1. PdSrBaSi3 (No. 69): ML-r²SCAN mean sound speed 3.14 km/s
2. Sn3SP6O24 (No. 146): ML-r²SCAN mean sound speed 3.80 km/s
3. CaNb4O9 (P2/c): ML-r²SCAN mean sound speed 4.02 km/s
4. Tl2Cu2Cr3Se8 (C2/m): ML-r²SCAN+rVV10 mean sound speed 1.94 km/s